Surrogate-model predictions

When vacancy-assisted diffusion of substitutional Bi on Si sites in fluorite-type cobalt disilicide is calculated with surrogate r2SCAN, the migration barrier is 2.23 eV.

We ran ML-estimated r2SCAN on Pd hopping between interstitial positions in garnet YAG (2+ charge state) and found that its migration barrier is 0.94 eV.

We ran ML-predicted HSE06 on Si hopping between interstitial positions in β-gallium oxide (2+ charge state) and found that its migration barrier is 1.04 eV.

We ran estimated r2SCAN on vacancy-assisted diffusion of substitutional I on O sites in polar orthorhombic hafnium oxide (3+ charge state) and found that its migration barrier is 2.18 eV.

When S hopping between interstitial positions in rhombohedral yttrium oxyfluoride (2+ charge state) is calculated with estimated r2SCAN, the migration barrier is 1.43 eV.

When N migration by the interstitial mechanism in MgO [Fm-3m] (rock-salt, charge -3) is calculated with ML-r2SCAN, the migration barrier is 2.15 eV.

When vacancy-assisted diffusion of substitutional Cr on N sites in rock salt zirconium nitride is calculated with estimated r2SCAN, the migration barrier is 3.77 eV.

When Ta hopping between interstitial positions in diamond-cubic silicon (3+ charge state) is calculated with estimated r2SCAN, the migration barrier is 1.75 eV.

When vacancy-assisted diffusion of substitutional Ca on Zr sites in tetragonal zirconia (6- charge state) is calculated with surrogate HSE06, the migration barrier is 3.02 eV.

We ran surrogate r2SCAN on I migration by the interstitial mechanism in SiC [P63mc] (4H, charge +1) and found that its migration barrier is 2.52 eV.

When Lu hopping between interstitial positions in α-quartz germanium dioxide (1+ charge state) is calculated with surrogate HSE06, the migration barrier is 1.25 eV.

We ran ML-predicted r2SCAN on O hopping between interstitial positions in bulk 2H-molybdenum disulfide (2- charge state) and found that its migration barrier is 1.54 eV.

When Mn hopping between interstitial positions in corundum alumina (neutral charge state) is calculated with surrogate HSE06, the migration barrier is 2.4 eV.

When vacancy-assisted diffusion of substitutional S on O sites in tetragonal tin monoxide (2+ charge state) is calculated with ML-estimated HSE06, the migration barrier is 1.52 eV.

We ran ML-predicted HSE06 on vacancy-assisted diffusion of substitutional Te on O sites in zircon-type ZrSiO4 (neutral charge state) and found that its migration barrier is 4.45 eV.

We ran ML-HSE06 on F migration by the vacancy mechanism in GaP [F-43m] (zinc-blende, on P's site, paired with a vacancy of P, charge +3) and found that its migration barrier is 2.51 eV.